Values estimated by a neural network for materials that may not exist:

crystal & space group & case & theory & remark & transition level above valence band (+1/0) [eV] \\
\hline
magnesium zinc oxide (MgZn$_3$O$_4$) & Cm, #8 & Sm atom occupying a Mg lattice site & ML-HSE06 & further charges may be stable; 4f levels left out & 3.06 \\
As1 H1 S2 & Pna2_1 & hydrogen antisite on the sulfur site (H_S) & ML-r2SCAN with HSE06 band edges & further charges may be stable & 1.22 \\
ThNBr & P4/nmm & P on N's site & ML-HSE06 & further charges may be stable & 1.12 \\
Mg1 Na2 O24 Sc4 Si8 & C2/m & nitrogen replacing oxygen (N_O) & ML-r2SCAN with HSE06 band edges & further charges may be stable & 1.01 \\
SnO2 (tin oxide) & P-3m1 & oxygen interstitial (O_i) & ML-r2SCAN+rVV10 with HSE06 band edges & further charges may be stable & 1.39 \\
GdIn3O6 & I212121 & Cl on O's site & ML-HSE06 & further charges may be stable & 3.00 \\
MgTi2O5 (magnesium titanium oxide) & Cmcm & hydrogen interstitial (H_i) & ML-DD-RSH-CAM & further charges may be stable & 4.63 \\
O9 S2 Zn3 & P2_1/m & nitrogen replacing oxygen (N_O) & ML-r2SCAN with HSE06 band edges & further charges may be stable & 0.77 \\
Ca2Ta2O7 (calcium tantalum oxide) & C2/m & fluorine replacing oxygen (F_O) & ML-HSE06 & further charges may be stable & 4.85 \\
MgTiO3 (magnesium titanium oxide) & R3c & copper replacing magnesium (Cu_Mg) & ML-r2SCAN with HSE06 band edges & further charges may be stable & 1.78 \\
tetragonal Mg$_2$TiO$_4$ & - & Sm-on-Mg substitution & ML-r2SCAN with HSE06 band edges & further charges may be stable; 4f levels left out & 4.25 \\
Mg2HgS3 (magnesium mercury sulfide) & Fdd2 & lanthanum replacing mercury (La_Hg) & ML-r2SCAN with HSE06 band edges & further charges may be stable & 2.68 \\
F6 Ga2 Si1 & Fm-3m & gallium-site vacancy (V_Ga) & ML-HSE06 & further charges may be stable & 1.05 \\
Sr4RhTaO8 & Cmmm & La on Sr's site & ML-HSE06 & further charges may be stable & 2.95 \\
Cd2 Mg2 Po3 Se1 & C2 & praseodymium replacing cadmium (Pr_Cd) & ML-DD-RSH-CAM & further charges may be stable; 4f levels left out & 1.67 \\
Ra2Bi2O5 & P21/m & Ra on Bi's site & ML-r2SCAN with HSE06 band edges & further charges may be stable & 0.95 \\
Cd2 Mg3 S4 Te1 & Cmm2 & cadmium interstitial (Cd_i) & ML-r2SCAN+rVV10 with HSE06 band edges & further charges may be stable & 1.74 \\
MgCd7O8 (magnesium cadmium oxide) & P3m1 & vanadium replacing magnesium & ML-r2SCAN with HSE06 band edges & further charges may be stable & 1.69 \\
As1 La3 S6 & Cmc2_1 & lanthanum antisite on the arsenic site (La_As) & ML-HSE06 & further charges may be stable & 0.43 \\
F1 Mg1 Sb1 Sr1 & P4/nmm & iron replacing strontium (Fe_Sr) & ML-r2SCAN with HSE06 band edges & further charges may be stable & 0.21 \\
Si & Fd-3m & hydrogen interstitial (H_i) & ML-r2SCAN with HSE06 band edges & further charges may be stable & 0.76 \\
In3AlO6 & R-3 & interstitial H & ML-HSE06 & further charges may be stable & 3.33 \\
BaSr3O4 (barium strontium oxide) & Cmmm & chlorine replacing oxygen (Cl_O) & ML-HSE06 & further charges may be stable & 4.20 \\
Ga1 N4 P1 Zn2 & I-4 & europium replacing zinc (Eu_Zn) & ML-r2SCAN with HSE06 band edges & further charges may be stable & 1.93 \\
Al1 Ga7 Hg5 S4 Te12 & P-1 & gallium antisite on the mercury site (Ga_Hg) & ML-r2SCAN with HSE06 band edges & further charges may be stable & 1.26 \\
HfPtSn & F-43m & As on Sn's site & ML-HSE06 & further charges may be stable & 1.21 \\
FeGaN2 & I-42d & Fe vacancy & ML-HSE06 & further charges may be stable & 1.11 \\
Ca2BiVO6 & Cmc21 & F on O's site & ML-HSE06 & further charges may be stable & 2.89 \\
Cl2 Mo1 O2 & Pmc2_1 & chlorine-site vacancy (V_Cl) & ML-HSE06 & further charges may be stable & 2.10 \\
Mg3 O2 S1 & C2/m & magnesium interstitial (Mg_i) & ML-DD-RSH-CAM & further charges may be stable & 5.32 \\
PdSeO$_3$ & P2$_1$/m, #11 & Ce atom occupying a Pd lattice site & ML-r2SCAN+rVV10 with HSE06 band edges & further charges may be stable & 1.95 \\